# Learned estimates of DFT results for materials that may not exist (not calculations)

[ML-HSE06] Y2WO6 (P212121), F on O's site (remark: further charges may be stable): charge-state transition level (0/+) referenced to the VBM = 4.05 eV
[ML-r2SCAN with HSE06 band edges] CsAc2B2O6 (Amm2), C on O's site (remark: further charges may be stable): charge-state transition level (0/+) referenced to the VBM = 0.49 eV
[ML-HSE06] K3 Se4 Ta1 (No. 31), Se_{Ta} defect (remark: further charges may be stable): charge-state transition level (0/+) referenced to the VBM = 0.96 eV
[ML-DD-RSH-CAM] Ba1 Cu2 Ge1 Se4 (No. 152), La_{Ba} defect (remark: further charges may be stable): charge-state transition level (0/+) referenced to the VBM = 2.09 eV
[ML-r2SCAN with HSE06 band edges] B1 Ge1 Na1 O4 (No. 82), V_{B} defect (remark: further charges may be stable): charge-state transition level (0/+) referenced to the VBM = 2.36 eV
[ML-r2SCAN with HSE06 band edges] Mg3 Nb2 Se8 (No. 55), Mg_{i} defect (remark: further charges may be stable): charge-state transition level (0/+) referenced to the VBM = 1.11 eV
[ML-HSE06] Se2 Te1 (No. 166), Li_{i} defect (remark: further charges may be stable): charge-state transition level (0/+) referenced to the VBM = 0.39 eV
[ML-HSE06] InSe (C2/m), N on Se's site (remark: further charges may be stable): charge-state transition level (0/+) referenced to the VBM = 0.12 eV
[ML-HSE06] Ge1 S5 Y2 (No. 55), H_{S} defect (remark: further charges may be stable): charge-state transition level (0/+) referenced to the VBM = 0.72 eV
[ML-r2SCAN with HSE06 band edges] Mg5Se4S (Immm), Br on Se's site (remark: further charges may be stable): charge-state transition level (0/+) referenced to the VBM = 2.71 eV
[ML-r2SCAN with HSE06 band edges] Ac2 Ba1 O5 Pt1 (No. 127), Pt_{Ac} defect (remark: further charges may be stable): charge-state transition level (0/+) referenced to the VBM = 0.77 eV
[ML-HSE06] As1 Bi1 Se3 (No. 148), As_{Bi} defect (remark: further charges may be stable): charge-state transition level (0/+) referenced to the VBM = 0.08 eV
[ML-DD-RSH-CAM] Ga5 O14 Pd2 Ta1 (No. 13), V_{O} defect (remark: further charges may be stable): charge-state transition level (0/+) referenced to the VBM = 2.48 eV
[ML-HSE06] CdGeN2 (I-42d), Ge vacancy (remark: further charges may be stable): charge-state transition level (0/+) referenced to the VBM = 1.88 eV
[ML-r2SCAN with HSE06 band edges] NbGe6Mo3O20 (R-3m), N on O's site (remark: further charges may be stable): charge-state transition level (0/+) referenced to the VBM = 0.36 eV
[ML-r2SCAN with HSE06 band edges] Y2O2S (P-3m1), P on S's site (remark: further charges may be stable): charge-state transition level (0/+) referenced to the VBM = 1.03 eV